Estimated by a model fitted to DFT

ML-r2SCAN predicts that migration of the Br_O–V_O pair in anatase TiO2 (3+ charge state) has a migration barrier of 2.03 eV. surrogate HSE06 predicts that a B–In defect pair (B_C–In_Si) in 4H-SiC has a binding energy (positive if they attract) (B_C(0) + In_Si(-1) → B_C–In_Si(-1)) of 0.63 eV. ML-HSE06 gives a Cl–Ti defect pair (Cl_O–Ti_Sn) in rutile SnO2 a binding energy (positive if they attract) (Cl_O(+2) + Ti_Sn(+1) → Cl_O–Ti_Sn(+3)) of 0.32 eV. ML-predicted HSE06 predicts that a Zn–Zr defect pair (Zn_Al–Zr_Al) in AlN has a binding energy (positive if they attract) (Zn_Al(-1) + Zr_Al(0) → Zn_Al–Zr_Al(-1)) of 0.18 eV. estimated HSE06 predicts that an As–Hf defect pair (As_Hf–Hf_O) in monoclinic HfO2 (P2_1/c) (remark: shallow levels aren't counted) has a transition level below conduction band (+3/+1) of 2.71 eV. ML-estimated HSE06 gives a Hf–P defect pair (Hf_In–P_O) in bixbyite In2O3 a binding energy (positive if they attract) (Hf_In(+1) + P_O(+3) → Hf_In–P_O(+4)) of -1.17 eV. ML-predicted HSE06 gives a Ti–Na defect pair (Ti_Ga–Na_i) in beta-Ga2O3 (C2/m) a binding energy (positive if they attract) (Ti_Ga(0) + Na_i(+1) → Ti_Ga–Na_i(+1)) of 0.04 eV. ML-estimated HSE06 predicts that a Sb–vacancy defect pair (Sb_Sn–V_Sn) in alpha-SnO (P4/nmm) has a binding energy (positive if they attract) (Sb_Sn(+1) + v_Sn(-2) → Sb_Sn–v_Sn(-1)) of 0.59 eV. ML-estimated HSE06 gives Ge on Zn's site next to Te on O's site in wurtzite ZnO (P63mc) a binding energy (positive if they attract) (Ge_Zn(0) + Te_O(0) → Ge_Zn–Te_O(0)) of 0.37 eV. surrogate HSE06 gives a vacancy–Be defect pair (V_O–Be_i) in α-Al2O3 (remark: shallow levels aren't counted) a transition level below conduction band (0/-2) of 0.64 eV. surrogate r2SCAN gives C_i migration in α-quartz SiO2 (2+ charge state) a migration barrier of 1.58 eV. ML-estimated HSE06 predicts that a Sc–Co defect pair (Sc_Si–Co_i) in Si has a binding energy (positive if they attract) (Sc_Si(-1) + Co_i(+1) → Sc_Si–Co_i(0)) of 0.8 eV. surrogate HSE06 gives Cr on Ge's site next to Nb on Si's site in zinc-blende SiGe (F-43m) (an ordered alloy) a binding energy (positive if they attract) (Cr_Ge(0) + Nb_Si(-1) → Cr_Ge–Nb_Si(-1)) of 0.48 eV. estimated HSE06 gives a Sr–vacancy defect pair (Sr_Ga–V_Sb) in GaSb (remark: shallow levels aren't counted) a transition level above valence band (0/-2) of 0.59 eV. ML-predicted HSE06 predicts that a Ga–Te defect pair (Ga_C–Te_C) in cubic diamond (C) (remark: shallow levels aren't counted) has a transition level above valence band (0/-1) of 4.45 eV. ML-HSE06 gives an Al–As defect pair (Al_B–As_B) in cubic BN a binding energy (positive if they attract) (Al_B(0) + As_B(-2) → Al_B–As_B(-2)) of 0.54 eV. ML-estimated HSE06 gives a Re–Cu defect pair (Re_Hf–Cu_i) in HfZrO4 (Pc) (alloy in an ordered configuration) (remark: shallow levels aren't counted) a transition level above valence band (+3/+2) of 2.46 eV. ML-predicted HSE06 predicts that a Mn–Na defect pair (Mn_Zr–Na_Si) in ZrSiO4 (I4_1/amd) has a binding energy (positive if they attract) (Mn_Zr(+1) + Na_Si(+1) → Mn_Zr–Na_Si(+2)) of 0.74 eV. ML-estimated HSE06 predicts that a Ca–vacancy defect pair (Ca_Si–V_N) in β-Si3N4 has a binding energy (positive if they attract) (Fermi level at the conduction band's bottom) of -0.49 eV. ML-HSE06 predicts that a Ti–vacancy defect pair (Ti_Ge–V_Ge) in α-quartz GeO2 (P3_121) has a binding energy (positive if they attract) (between neutral defects) of 1.07 eV. estimated HSE06 predicts that a Ga–Mn defect pair (Ga_O–Mn_i) in monoclinic ZrO2 (P2_1/c) has a binding energy (positive if they attract) (Ga_O(+5) + Mn_i(+3) → Ga_O–Mn_i(+8)) of -1.85 eV. surrogate HSE06 predicts that migration of the N_O–V_O pair in rhombohedral LiTaO3 (1- charge state) has a migration barrier of 3.49 eV. ML-estimated HSE06 predicts that N on O's site next to interstitial Cu in hexagonal La2O3 (P-3m1) has a binding energy (positive if they attract) (N_O(-1) + Cu_i(-1) → N_O–Cu_i(-2)) of 0.32 eV. surrogate HSE06 predicts that a B–Sr defect pair (B_Al–Sr_Al) in AlAs (remark: shallow levels aren't counted) has a transition level below conduction band (+1/0) of 1.82 eV.